Estimates for ideal, clean interfaces

Formula, Theory, Remark, Work of interfacial separation [J/m²]
rhombohedral Ti₅Al₂C₃(0001)/antiperovskite Ti₃AlC(110) interface, ML-r2SCAN+rVV10, -, 4.13
orthorhombic ScAlN₂(110) [wurtzite (10-10)]/γ-AgI(100) interface, ML-r2SCAN+rVV10, -, 0.8
cubic TiW(100) [bcc (100)]/trigonal SnS₂(0001) interface, ML-r2SCAN+rVV10, this method failed a lab check: work of separation, 4.16
tetragonal TaMoN(001)/D03 Fe₃Al(100) interface, ML-r2SCAN+rVV10, -, 2.61